Estimates from a network trained on simulations for known or invented materials (not simulated directly).

ML-r2SCAN gives rhombohedral Ti$_{2}$Ni$_{2}$In$_{3}$ [R$\bar{3}$m, rhombohedral] an elastic constant (C13) of 66 GPa.
ML-r2SCAN+rVV10 predicts that DyAgTe2 [P-421m] has an elastic constant (C13) of 40 GPa.
ML-r2SCAN predicts that ScSe6Al2 [P4/mmm] has an elastic constant (C13) of 25 GPa.
ML-r2SCAN+rVV10 gives monoclinic Cs$_{6}$KCrS$_{3}$N$_{3}$ [C2, monoclinic] an elastic constant (C13) of 12 GPa.
ML-r2SCAN gives Sc2W2Mo5 [P-1] an elastic constant (C13) of 138 GPa.
ML-r2SCAN predicts that tetragonal Sr$_{2}$IrPdN [P4/mmm, tetragonal] has an elastic constant (C13) of 34 GPa.
ML-r2SCAN+rVV10 gives orthorhombic Ba$_{18}$Gd$_{3}$HoS$_{24}$ [Pnna, orthorhombic] an elastic constant (C13) of 32 GPa.
ML-r2SCAN predicts that Y3In15Si6SeS8 [Cmce] has an elastic constant (C13) of 34 GPa.